Approximate values: calculated results with some random noise added.

Approximate r2SCAN+rVV10 | the single-layer Bi$_2$Te$_3$/Cu(100) interface | unrelaxed work of separation | 0.72 J/m²
The value we adopt for the approximate DFT-r2SCAN segregation energy (from the interior of Si0.75Ge0.25) of Na_i at the Si$_{0.75}$Ge$_{0.25}$/Si(001) heterointerface (1.69×10¹⁴ per cm²) (remark: the alloy is an ordered stand-in) is about -0.02 eV.
Modelling the Sb-on-Si defect in atomic layer 5 (site 1, next to 4 Si atoms) of the Si/amorphous Ti$_{0.50}$Si$_{0.50}$ junction, sample 14 with approximate r2SCAN (Ansatz, unrelaxed, k points: 2, spin orbit: False), one finds that the shift of the electron barrier is about -0.84 eV.
As for the Ru(P) alloy at 600 K, the free energy of segregation to grain boundaries with approximate DFT-r2SCAN comes out at -1.2 eV.
At the approximate DFT-HSE06 level, the transition level above valence band (0/-1) for the (C$_{\mathrm{Si}}$ + Pt$_{\mathrm{Si}}$) complex in diamond cubic silicon is 1.0 eV.
When the 6H-SiC(000$\bar{1}$)–CaSi interface (remark: this method failed its lab check) is treated with approximate r2SCAN with HSE06 band edges, the hole barrier is 0.8 eV.
The approximate r2SCAN+rVV10 with HSE06 band edges valence offset (film less substrate) for P-3m1 SrMg2Bi2(0001) on P63/mmc MoSe2(0001) is 1.1 eV.
Our approximate r2SCAN+rVV10 with HSE06 band edges estimate of the valence offset (film less substrate) for Ba$_2$OTe(001) [P4/nmm] on an In$_2$Si$_2$O$_7$(110) [C2/m] substrate is about 2.8 eV.
